Estimates for ideal, clean interfaces

crystal & theory & remark & interface separation energy [J m⁻²] \\
\hline
Ni3B(010)/BaAgP(0001) stack & ML-predicted r2SCAN+rVV10 & this method failed a lab check: work of separation & 2.1 \\
Rh2P(100)/LiC(011) stack & ML-predicted r2SCAN+rVV10 & this method failed a lab check: work of separation & 2.4 \\
monoclinic MoO2(100)/SeO2(100) stack & ML-predicted r2SCAN+rVV10 & this method failed a lab check: work of separation & 1.1 \\
R-3m PtCoO2(0001) on P21/m MoTe2(001) & ML-predicted r2SCAN+rVV10 & - & 2.6 \\